Estimates, from a fitted model

For each compound: ML-estimated band gap energy [eV]; ML-estimated Young modulus [GPa]; ML-estimated Debye θ [K]; ML-estimated thermal conductivity [W/(m K)]
AsRbS2: 2.41 18.9 165 1.19
Sr$_2$HN: 1.88 77 324 2.72
Li$_{0.1}$Cu$_{1.9}$SnS$_3$: 1.06 66 283 1.92
V0.06Te0.94O3: 3.00 194 500 14.8
Sr$_2$Pb$_{0.96}$Eu$_{0.04}$O$_4$: 1.95 120 341 1.64
tellurium dichloride (TeCl$_2$): 2.32 21.1 148 1.22
Ag$_3$SBr$_{0.7}$I$_{0.3}$: 1.04 29.6 140 0.241
Pr$_2$Te$_4$S$_{0.55}$O$_{10.45}$: 3.70 69 273 1.07
K$_2$Mo$_2$O$_8$Sr: 4.37 48.7 295 1.78
Rh2ZnReO6 (I4/m): 1.11 167 393 5.9
Ca$_6$Ge$_6$O$_{24}$H$_{12}$: 5.61 83 452 3.38
Ba$_{1.9}$Sr$_{0.1}$YInTe$_5$ (Cmc2$_1$): 1.35 43.1 175 0.63
Bi3TaO7: 2.74 120 290 0.97
La2.7Pr0.3C2Br3: 1.13 47.8 199 3.73
Sn$_{0.26}$Ge$_{0.74}$Se: 0.99 40.4 204 0.83
H$_{15}$RhI$_5$Cl$_3$: 2.96 11.5 141 1.21